Estimated by a model fitted to DFT

β-Ga2O3, complex of substitutional lithium on the gallium sublattice and a C_i interstitial; ML-predicted HSE06; reaction energy gain for Li_Ga(-1) + C_i(+2) → Li_Ga–C_i(+1): 2.65 eV
4H-SiC, nearest-neighbor pair of substitutional gallium on the carbon sublattice and substitutional fluorine on the carbon sublattice; ML-estimated HSE06 (remark: shallow levels aren't counted); energy of the +2/+1 transition above the valence band top: 1.31 eV
hexagonal La2O3, P on La's site next to interstitial F; ML-predicted HSE06; complex binding energy for total charge +3: 0.09 eV
wurtzite GaN, C_Ga-Te_N complex; ML-predicted HSE06; binding energy (positive if they attract) (Fermi level at the conduction band's bottom): 1.69 eV
rutile GeO2 (space group P42/mnm), C occupying one O site with O at an interstitial site as its nearest neighbour; surrogate HSE06; binding energy (positive if they attract) (C_O(+2) + O_i(0) → C_O–O_i(+2)): 3.44 eV
zinc-blende SiGe, nearest-neighbor pair of an extra, interstitial Co atom and N at a Ge site, an ordered alloy; ML-predicted HSE06; binding energy for E_F pinned at mid-gap: 1.05 eV
cubic BAs (space group F-43m), Ta_B-Mn_i complex; ML-estimated HSE06 (remark: shallow levels aren't counted); ε(+3/+2) − E_V: 0.02 eV
monoclinic HfO2, Al on Hf's site next to Si on O's site; ML-HSE06; binding energy (positive if they attract) (Al_Hf(-1) + Si_O(-1) → Al_Hf–Si_O(-2)): 0.94 eV